Estimates from a network trained on simulations for known or invented materials (not first-principles results):

ML-r²SCAN+rVV10 run on Ag2GeTe6W6Se9 (space group Cmc21, no. 36) (remark: without LO-TO splitting) finished: highest phonon wavenumber at q = 0 (without LO–TO splitting) = 295 1/cm
ML-DFT (r2SCAN) run on SnNbTe2 (space group P-6m2, no. 187) (remark: without LO-TO splitting) finished: highest phonon wavenumber at q = 0 (without LO–TO splitting) = 234 1/cm
ML-DFT (r2SCAN) run on Pb2MgWO6 (space group Pa-3, no. 205) (remark: without LO-TO splitting) finished: highest phonon wavenumber at q = 0 (without LO–TO splitting) = 854 1/cm
ML-DFT (r2SCAN) run on Ce2ZrSn4Ir8 (space group Immm, no. 71) (remark: without LO-TO splitting) finished: highest phonon wavenumber at q = 0 (without LO–TO splitting) = 246 1/cm
ML-DFT (r2SCAN) run on Zn2P2O7·2H2O (space group P-1, no. 2) (remark: without LO-TO splitting) finished: highest phonon wavenumber at q = 0 (without LO–TO splitting) = 3732 1/cm
ML-DFT (r2SCAN) run on Rh2VW (space group I4/mmm, no. 139) (remark: without LO-TO splitting) finished: highest phonon wavenumber at q = 0 (without LO–TO splitting) = 231 1/cm
ML-DFT (r2SCAN) run on SrCuSn (space group P4/nmm, no. 129) (remark: without LO-TO splitting) finished: highest phonon wavenumber at q = 0 (without LO–TO splitting) = 169 1/cm
ML-DFT (r2SCAN) run on BaMgPdH4 (space group Pm, no. 6) (remark: without LO-TO splitting) finished: highest phonon wavenumber at q = 0 (without LO–TO splitting) = 1704 1/cm
ML-DFT (r2SCAN) run on ErPO4 (space group I41/amd) (remark: without LO-TO splitting) finished: highest phonon wavenumber at q = 0 (without LO–TO splitting) = 1069 1/cm
ML-r²SCAN+U run on Cs8RbTl3GaFe3F24 (space group P-1, no. 2) (remark: without LO-TO splitting) finished: highest phonon wavenumber at q = 0 (without LO–TO splitting) = 545 1/cm
ML-DFT (r2SCAN) run on Y3Mn3Al2InSe12 (space group P1, no. 1) (remark: without LO-TO splitting) finished: highest phonon wavenumber at q = 0 (without LO–TO splitting) = 361 1/cm
ML-DFT (r2SCAN) run on LiPF6 (space group P-1, no. 2) (remark: without LO-TO splitting) finished: highest phonon wavenumber at q = 0 (without LO–TO splitting) = 848 1/cm
ML-DFT (r2SCAN) run on Cd2BiVO6 (space group P-42m) (remark: without LO-TO splitting) finished: highest phonon wavenumber at q = 0 (without LO–TO splitting) = 867 1/cm
ML-DFT (r2SCAN) run on Mg2FeSbO8 (space group Cmmm, no. 65) (remark: without LO-TO splitting) finished: highest phonon wavenumber at q = 0 (without LO–TO splitting) = 785 1/cm
ML-r²SCAN+U run on MgMn6Nb4O18 (space group P3, no. 143) (remark: without LO-TO splitting) finished: highest phonon wavenumber at q = 0 (without LO–TO splitting) = 780 1/cm
ML-DFT (r2SCAN) run on Fr2CsNp3F18 (space group R3m) (remark: without LO-TO splitting) finished: highest phonon wavenumber at q = 0 (without LO–TO splitting) = 598 1/cm
ML-r²SCAN+U run on CoSnO3 (space group R3c, no. 161) (remark: without LO-TO splitting) finished: highest phonon wavenumber at q = 0 (without LO–TO splitting) = 680 1/cm
ML-DFT (r2SCAN) run on HgCd2F8 (space group I422, no. 97) (remark: without LO-TO splitting) finished: highest phonon wavenumber at q = 0 (without LO–TO splitting) = 503 1/cm
ML-r²SCAN+U run on In2GaFe3F18 (space group P-1, no. 2) (remark: without LO-TO splitting) finished: highest phonon wavenumber at q = 0 (without LO–TO splitting) = 651 1/cm
ML-HSEsol run on BaBi2Ta2O9 (space group I4/mmm, no. 139) (remark: without LO-TO splitting) finished: highest phonon wavenumber at q = 0 (without LO–TO splitting) = 870 1/cm
ML-r²SCAN+U run on CaPdF5 (space group P63/m) (remark: without LO-TO splitting) finished: highest phonon wavenumber at q = 0 (without LO–TO splitting) = 595 1/cm
ML-DFT (r2SCAN) run on HoNbO4 (space group P-42m, no. 111) (remark: without LO-TO splitting) finished: highest phonon wavenumber at q = 0 (without LO–TO splitting) = 813 1/cm
ML-r²SCAN+rVV10 run on CuSn2Ge4SbS11 (space group F-43m, no. 216) (remark: without LO-TO splitting) finished: highest phonon wavenumber at q = 0 (without LO–TO splitting) = 359 1/cm
ML-r²SCAN+rVV10 run on Rb3NbTe3Se (space group R3m, no. 160) (remark: without LO-TO splitting) finished: highest phonon wavenumber at q = 0 (without LO–TO splitting) = 293 1/cm
ML-DFT (r2SCAN) run on Ba7Zr(BO3)6 (space group R-3, no. 148) (remark: without LO-TO splitting) finished: highest phonon wavenumber at q = 0 (without LO–TO splitting) = 1319 1/cm
ML-DFT (r2SCAN) run on Sr3La3(BO3)5 (space group P63mc, no. 186) (remark: without LO-TO splitting) finished: highest phonon wavenumber at q = 0 (without LO–TO splitting) = 1334 1/cm
ML-r²SCAN+rVV10 run on Ga2SeS2 (space group Imm2, no. 44) (remark: without LO-TO splitting) finished: highest phonon wavenumber at q = 0 (without LO–TO splitting) = 389 1/cm
ML-DFT (r2SCAN) run on Sr2Mg2P2S (space group I4/mmm, no. 139) (remark: without LO-TO splitting) finished: highest phonon wavenumber at q = 0 (without LO–TO splitting) = 398 1/cm
ML-DFT (r2SCAN) run on Mg10B7Mo6N3 (space group P63mc, no. 186) (remark: without LO-TO splitting) finished: highest phonon wavenumber at q = 0 (without LO–TO splitting) = 822 1/cm
ML-r²SCAN+rVV10 run on BiCrBPTe6 (space group Imm2) (remark: without LO-TO splitting) finished: highest phonon wavenumber at q = 0 (without LO–TO splitting) = 705 1/cm
ML-DFT (r2SCAN) run on Ag2HgGeSe4 (space group I-42m, no. 121) (remark: without LO-TO splitting) finished: highest phonon wavenumber at q = 0 (without LO–TO splitting) = 266 1/cm
ML-DFT (r2SCAN) run on In2Bi3Sb3PdPt (space group P1, no. 1) (remark: without LO-TO splitting) finished: highest phonon wavenumber at q = 0 (without LO–TO splitting) = 176 1/cm